Estimates, from a fitted model

Columns: ML-estimated band-gap energy [eV]; ML-estimated bulk modulus K [GPa]; ML-estimated hardness [GPa]
CuCo0.43Bi1.57S4 is 0.58 55 1.9
Bi3Cl0.8Br0.2O4 is 2.9 43 1.8
Li2ZnGeTe4 is 1.0 29 2.0
Gd2.79Sc1.21S6 is 1.8 80 3.3
CsAl2Ag2BiSe6 is 1.5 30 1.6
Rb2Sb8Se3 is 1.1 20 0.9
Cd0.1Ca0.9O is 5.7 120 5.6
SrAg2SnS4 is 1.6 40 1.6